Approximate values: calculated results with some random noise added.

Approximate r²SCAN+rVV10 | rhombohedral In₆WO₁₂(123̄1̄) with a rutile iridium oxide (110) overlayer (remark: this method failed a lab check: work of separation) | work per unit area to separate the interface into two free surfaces | about 2.16 J m⁻²
We consider L12 HfIr₃(110) with an α-Ta(110) overlayer, for which the approximate r²SCAN+rVV10 work per unit area to separate the interface into two free surfaces is 5.46 J m⁻².
Approximate r²SCAN+rVV10 puts the work per unit area to separate the interface into two free surfaces for tetragonal TiGa₃(112) with an AlB2-type ThNi₂(101̄1) overlayer at 3.02 J m⁻².
Evaluating the reversible work per unit area to separate the interface into two free surfaces for CuZn(110) on a hafnium oxide (1̄11) (baddeleyite structure) substrate (remark: this method failed a lab check: a work of adhesion's change between two substrates) with approximate r²SCAN+rVV10 gives 0.5 J m⁻².
Question: For 1:2 ordered perovskite barium magnesium niobate (011̄1) with a fcc palladium(100) overlayer (remark: this method failed a lab check: work of separation), what is the work per unit area to separate the interface into two free surfaces in approximate r²SCAN+rVV10? Answer: about 2.50 J m⁻².
Applied to cubic gallium nitride (110) with a chalcopyrite copper indium telluride (110) overlayer, approximate r²SCAN+rVV10 gives the work per unit area to separate the interface into two free surfaces as 0.76 J m⁻².
The approximate r²SCAN+rVV10 number for the work per unit area to separate the interface into two free surfaces of tetragonal AlInP₂(112) [zincblende (110)] with a hexagonal Ti₂AlC(0001) overlayer (remark: this method failed a lab check: work of separation) is 2.9 J m⁻².
Using approximate r²SCAN+rVV10, we find that the work per unit area to separate the interface into two free surfaces for Pm-3m ScPt3(111) on P42/mnm MnF2(101) (remark: this method failed a lab check: work of separation) is about 1.04 J m⁻².
Using approximate r²SCAN+rVV10, we find that the reversible work per unit area to separate the interface into two free surfaces for potassium(110) on a lanthanum hexaboride (111) (calcium hexaboride structure) substrate is about 0.55 J m⁻².
The approximate r²SCAN+rVV10 number for the work per unit area to separate the interface into two free surfaces of monoclinic yttrium orthosilicate (111̄) with a cubic magnesium stannide (111) overlayer is about 1.06 J m⁻².
